# Values estimated by a neural network for real and hypothetical materials

At the ML-HSE06 level, Rb3Y2CrS6 [C2/m] shows a bandgap calculated with spin–orbit coupling (SOC) of 2.89 eV.